Estimates for ideal, clean interfaces

1. Fe (110) [Im-3m] with a Ti2InN (0001) [P63/mmc] overlayer: ML-predicted r2SCAN+rVV10 work of separation 5.2 J/m²
2. Rh (100) [Fm-3m] with a Ga (100) [Cmce] overlayer: ML-predicted r2SCAN+rVV10 work of separation 4.5 J/m²
3. YH2 (111) [Fm-3m] with a RuAl (111) [Pm-3m] overlayer: ML-predicted r2SCAN+rVV10 work of separation 3 J/m²
4. ZnSb2O6 (100) [P42/mnm] with a RuSi (100) [P213] overlayer: ML-predicted r2SCAN+rVV10 work of separation 2.5 J/m²